Output of a DFT surrogate for real and hypothetical materials (not simulated directly).

[ML-DFT (r2SCAN)] silver containing dissolved mercury at 750 kelvin: ΔG_seg at grain boundaries = -0.1 eV
[ML-r2SCAN+rVV10] silicon germanium oxide glass (Si0.51Ge0.49O2) (remark: a learned potential made the glass): elastic modulus (E) = 55 GPa
[ML-DFT (r2SCAN)] film of Ag3Ta on amorphous ZrO2, with 7 O/nm² at the interface (remark: a learned potential made the glass; this method failed a lab check): Φm,eff = 4.9 eV
[ML-DFT (r2SCAN)] MgTaCo2 (Fm-3m): modulus of elasticity in shear = 95 GPa
[ML-DFT (r2SCAN)] NdCrBeB3 (Cmmm), neutral B vacancy, B-rich: E_form = 2.5 eV
[ML-DFT (r2SCAN)] Hf5Zr15Be3CdC8 (P31m), (2-1-12)-oriented surface: WF = 3.6 eV
[ML-hybrid DFT (HSE06)] RbKNi4Co2O12 (C2/m): ε_inf = 5.5
[ML-DFT (r2SCAN)] crystalline Ni3Al on amorphous Al2O3 (remark: a learned potential made the glass; this method failed a lab check): Φm,eff = 4.6 eV